Surrogate-model predictions (not simulated directly):

Task: estimate the ML-r²SCAN result for Mg$_4$Ga$_5$ (C2/m, #12) (remark: without LO-TO splitting).
Answer: highest zone-center phonon frequency 257 cm⁻¹

Task: estimate the ML-r²SCAN result for Ru$_2$Al$_9$ (P2$_1$/c, #14) (remark: without LO-TO splitting).
Answer: highest zone-center phonon frequency 443 cm⁻¹

Task: estimate the ML-r²SCAN result for Ta$_3$Co$_9$Te$_{16}$S$_2$ (I4/mcm, #140) (remark: without LO-TO splitting).
Answer: highest zone-center phonon frequency 384 cm⁻¹

Q: What does ML-r2SCAN+U give for MgMn$_2$O$_4$ (magnesium manganite) (Pmn2$_1$, #31) (remark: without LO-TO splitting)?
A: The highest zone-center phonon frequency is 669 cm⁻¹.

Q: What does ML-r²SCAN give for TbNiSb$_3$ (Pmmm, #47) (remark: without LO-TO splitting)?
A: The highest zone-center phonon frequency is 224 cm⁻¹.

Task: estimate the ML-r²SCAN result for SrYCuS$_3$ (Cmcm, #63) (remark: without LO-TO splitting).
Answer: highest zone-center phonon frequency 304 cm⁻¹

Task: estimate the ML-r²SCAN result for Ba$_2$SnO$_4$ (barium orthostannate) (Cmce, #64) (remark: without LO-TO splitting).
Answer: highest zone-center phonon frequency 679 cm⁻¹

Q: What does ML-r²SCAN give for Pb$_2$BiIn$_3$Se$_8$ (C2/m, #12) (remark: without LO-TO splitting)?
A: The highest zone-center phonon frequency is 197 cm⁻¹.

Task: estimate the ML-r²SCAN result for Ba$_3$Ca$_2$Sn$_2$N$_6$ (C2/c, #15) (remark: without LO-TO splitting).
Answer: highest zone-center phonon frequency 650 cm⁻¹

Task: estimate the ML-r²SCAN result for InFeO$_3$ (P6$_3$/mmc, #194) (remark: without LO-TO splitting).
Answer: highest zone-center phonon frequency 680 cm⁻¹

Task: estimate the ML-r2SCAN+U result for CoZrF6 (R-3) (remark: without LO-TO splitting).
Answer: highest zone-center phonon frequency 636 cm⁻¹

Q: What does ML-r²SCAN give for Ca2MnO3 (P-3m1) (remark: without LO-TO splitting)?
A: The highest zone-center phonon frequency is 509 cm⁻¹.